* Mg3Sc3Cd3BiTe18 (P-1, triclinic): ML-r2SCAN+rVV10 atomisation energy per atom including spin-orbit effects 2.97 eV/atom
* NbFe2Mo4AsSe16 (Amm2, orthorhombic): ML-r2SCAN+rVV10 atomisation energy per atom including spin-orbit effects 4.06 eV/atom